A fitted model's guesses for possibly hypothetical materials.

BaFeTeO6 (C2), at 300 K by ML-r²SCAN+U → monoisotopic lattice thermal conductivity 4 W/(m·K)
hexagonal SrCaOTe (P63mc, no. 186), at 300 K by ML-r2SCAN → monoisotopic lattice thermal conductivity 3 W/(m·K)
tetragonal ordered Hg0.25Cd0.75S (I4122, no. 98), temperature: 300 by ML-r²SCAN+rVV10 → r2SCAN-BTE orientationally averaged lattice thermal conductivity at 300 K in the isotopically pure limit 1.3 W/(m·K)
triclinic Sr6Cu2Rh3AuSe9S3 (P-1, no. 2), at 300 K by ML-r2SCAN → monoisotopic lattice thermal conductivity 0.8 W/(m·K)
tetragonal Zr2Ni2GaSb (I-42d, no. 122), at 300 K by ML-r2SCAN → monoisotopic lattice thermal conductivity 12 W/(m·K)
tetragonal BeSnAs2 (I-42d, no. 122), at 300 K by ML-r2SCAN → monoisotopic lattice thermal conductivity 27 W/(m·K)
monoclinic C14H15NO3 (P21, no. 4), temperature: 300 by ML-r2SCAN → r2SCAN-BTE orientationally averaged lattice thermal conductivity at 300 K in the isotopically pure limit 1.3 W/(m·K)
Ba5Ca2Nb2Te2O19 (Pbcn), at 300 K by ML-r2SCAN → monoisotopic lattice thermal conductivity 1.5 W/(m·K)
triclinic Ba2GeC2 (P-1, no. 2), at 300 K by ML-r2SCAN → monoisotopic lattice thermal conductivity 1.8 W/(m·K)
cubic Dy2TeS2 (P-43m, no. 215), at 300 K by ML-r2SCAN → monoisotopic lattice thermal conductivity 2.5 W/(m·K)
orthorhombic K2LiVO4 (Pbca, no. 61) by ML-r2SCAN → r2SCAN-BTE orientationally averaged lattice thermal conductivity at 300 K in the isotopically pure limit 0.8 W/(m·K)
SrCu2SnSe4 (I-4) by ML-r2SCAN → r2SCAN-BTE orientationally averaged lattice thermal conductivity at 300 K in the isotopically pure limit 0.7 W/(m·K)
orthorhombic magnesium metastannate (Cmcm, no. 63), at 300 K by ML-r2SCAN → monoisotopic lattice thermal conductivity 5 W/(m·K)
triclinic ZnCdCuSiAgSe5 (P-1, no. 2), temperature: 300 by ML-r2SCAN → r2SCAN-BTE orientationally averaged lattice thermal conductivity at 300 K in the isotopically pure limit 0.9 W/(m·K)
trigonal Ca2In2S5 (P-3m1, no. 164) by ML-r2SCAN → r2SCAN-BTE orientationally averaged lattice thermal conductivity at 300 K in the isotopically pure limit 7 W/(m·K)
cubic Fr2MnCl6 (Fm-3m, no. 225), at 300 K by ML-r²SCAN+U+rVV10 → monoisotopic lattice thermal conductivity 1.0 W/(m·K)
monoclinic BiCuO2 (P21/m, no. 11) by ML-r²SCAN+rVV10 → r2SCAN-BTE orientationally averaged lattice thermal conductivity at 300 K in the isotopically pure limit 6 W/(m·K)
monoclinic NaYSiS4 (P21, no. 4), at 300 K by ML-r²SCAN+rVV10 → monoisotopic lattice thermal conductivity 0.9 W/(m·K)
tetragonal AcAsO4 (I41/amd, no. 141) by ML-r2SCAN → r2SCAN-BTE orientationally averaged lattice thermal conductivity at 300 K in the isotopically pure limit 8 W/(m·K)
orthorhombic KYbO2 (Cmmm, no. 65), at 300 K by ML-r2SCAN → monoisotopic lattice thermal conductivity 9 W/(m·K)
SrLaIrH6Te (P2/m), at 300 K by ML-r2SCAN → monoisotopic lattice thermal conductivity 4 W/(m·K)
triclinic Ti2Te2O7F2 (P-1, no. 2), at 300 K by ML-r²SCAN+U+rVV10 → monoisotopic lattice thermal conductivity 2.6 W/(m·K)
orthorhombic Sc2SiSb2TeS7 (Immm, no. 71) by ML-r²SCAN+rVV10 → r2SCAN-BTE orientationally averaged lattice thermal conductivity at 300 K in the isotopically pure limit 1.7 W/(m·K)